Estimates for ideal, clean interfaces

With ML-predicted r2SCAN+rVV10, we obtain for Ga(010) on SnO(001) (litharge structure) (remark: this method failed a lab check: a work of adhesion's change between two substrates) a reversible work per unit area to separate the interface into two free surfaces of 0.4 J m⁻². Calculations on P4/mbm YB4 (001) deposited on P43212 Y2Ge2O7 (001) with ML-predicted r2SCAN+rVV10 (remark: this method failed a lab check: work of separation) yield a work per unit area to separate the interface into two free surfaces of 2.5 J m⁻². With ML-predicted r2SCAN+rVV10, we obtain for NbB (010) with a Pt (111) overlayer (remark: this method has passed no lab check, and failed one on pairs that react) a reversible work per unit area to separate the interface into two free surfaces of 5.5 J m⁻². Calculations on Fm-3m Pt (100) deposited on R-3m KLaO2 (0001) with ML-predicted r2SCAN+rVV10 (remark: this method failed a lab check: work of separation) yield a work per unit area to separate the interface into two free surfaces of 0.7 J m⁻². With ML-predicted r2SCAN+rVV10, we obtain for Pm-3m TmTl (100) deposited on P-3m1 MgAl2C2 (10-11) (remark: this method failed a lab check: work of separation) a work per unit area to separate the interface into two free surfaces of 2 J m⁻². Calculations on Fd-3m Bi2Sn2O7 (110) deposited on Fm-3m CaF2 (110) with ML-predicted r2SCAN+rVV10 yield a work per unit area to separate the interface into two free surfaces of 0.8 J m⁻². With ML-predicted r2SCAN+rVV10, we obtain for Fm-3m Pt (110) deposited on P21/m TaSe3 (001) a work per unit area to separate the interface into two free surfaces of 2 J m⁻². Calculations on P42/mnm Ti2N (110) deposited on Pbcn Mo2C (101) with ML-predicted r2SCAN+rVV10 yield a work per unit area to separate the interface into two free surfaces of 6 J m⁻². Calculations on Fm-3m HfN (100) deposited on C2/m TaTe2 (20-1) with ML-predicted r2SCAN+rVV10 yield a work per unit area to separate the interface into two free surfaces of 1.5 J m⁻². With ML-predicted r2SCAN+rVV10, we obtain for Fm-3m SnF3 (100) deposited on P4/nmm LaOBr (001) a work per unit area to separate the interface into two free surfaces of 0.4 J m⁻². Calculations on Pm-3m TiTc(110) on Pbca HfO2(010) with ML-predicted r2SCAN+rVV10 (remark: this method failed a lab check: work of separation) yield a work per unit area to separate the interface into two free surfaces of 2.7 J m⁻². With ML-predicted r2SCAN+rVV10, we obtain for I41/amd WB (001) deposited on C2/m Ta2Te3 (20-1) a work per unit area to separate the interface into two free surfaces of 0.9 J m⁻². With ML-predicted r2SCAN+rVV10, we obtain for Cmcm YGe (001) deposited on Pm-3m LiTl (110) a work per unit area to separate the interface into two free surfaces of 1.3 J m⁻². With ML-predicted r2SCAN+rVV10, we obtain for Fm-3m Co2MnGa (100) deposited on P4/nmm PrOCl (001) (remark: this method failed a lab check: work of separation) a work per unit area to separate the interface into two free surfaces of 0.9 J m⁻². With ML-predicted r2SCAN+rVV10, we obtain for P4/nmm SrHBr(001) on Imma Zn2SnO4(001) [spinel (100)] a work per unit area to separate the interface into two free surfaces of 0.4 J m⁻². Calculations on Sr(001) on Ta-ended TaN(10−11) (tungsten carbide structure) with ML-predicted r2SCAN+rVV10 (remark: this method has passed no lab check, and failed one on pairs that react) yield a reversible work per unit area to separate the interface into two free surfaces of 1.8 J m⁻². With ML-predicted r2SCAN+rVV10, we obtain for Im-3m Cs (100) deposited on P-31c Ti6O (0001) a work per unit area to separate the interface into two free surfaces of 1 J m⁻². With ML-predicted r2SCAN+rVV10, we obtain for P4/mmm FePd (101) deposited on P63/mmc TiSe (10-10) a work per unit area to separate the interface into two free surfaces of 1.9 J m⁻². Calculations on Fm-3m PaN (100) deposited on R-3m MgCN2 (01-12) with ML-predicted r2SCAN+rVV10 (remark: this method failed a lab check: work of separation) yield a work per unit area to separate the interface into two free surfaces of 0.9 J m⁻². Calculations on C2/m TaAs2 (20-1) deposited on P42/mnm RuIn3 (001) with ML-predicted r2SCAN+rVV10 (remark: this method failed a lab check: work of separation) yield a work per unit area to separate the interface into two free surfaces of 1.5 J m⁻². With ML-predicted r2SCAN+rVV10, we obtain for I4/mcm Mo2B (001) deposited on Cmc21 Bi2SiO5 (110) (remark: this method failed a lab check: work of separation) a work per unit area to separate the interface into two free surfaces of 2.3 J m⁻². Calculations on Fm-3m KCl(110) on R3c Ag3AsS3(11-20) with ML-predicted r2SCAN+rVV10 yield a work per unit area to separate the interface into two free surfaces of 0.5 J m⁻². Calculations on Fm-3m ThP (100) deposited on F-43m CdSe (110) with ML-predicted r2SCAN+rVV10 (remark: this method failed a lab check: work of separation) yield a work per unit area to separate the interface into two free surfaces of 1 J m⁻². With ML-predicted r2SCAN+rVV10, we obtain for R-3m As (0001) deposited on Pn-3m SiC2N4 (110) (remark: this method failed a lab check: work of separation) a work per unit area to separate the interface into two free surfaces of 0.2 J m⁻².